## RuRh$_{3}$Ca$_{2}$S$_{4}$ (#189)
ML-DFT-r2SCAN results
ħω of the lowest plasmon: 18.6 eV

## Y6SrGa5 (Cmmm)
ML-DFT-r2SCAN results
ħω of the lowest plasmon: 12.8 eV

## TaAg$_{4}$Te (#123)
ML-DFT-r2SCAN results
ħω of the lowest plasmon: 11.4 eV

## dicobalt boride (#12)
ML-DFT-r2SCAN results
ħω of the lowest plasmon: 20.9 eV

## YP$_{8}$Ga$_{2}$ (#12)
ML-DFT-r2SCAN results
ħω of the lowest plasmon: 18.4 eV

## Pd$_{5}$Ga$_{2}$Zr$_{2}$Mg$_{4}$Dy$_{2}$ (#160)
ML-DFT-r2SCAN results
ħω of the lowest plasmon: 12.9 eV

## Pd$_{8}$Ti$_{2}$As (#71)
ML-DFT-r2SCAN results
ħω of the lowest plasmon: 10.9 eV

## AlGaPt$_{2}$Ca (#119)
ML-DFT-r2SCAN results
ħω of the lowest plasmon: 13.4 eV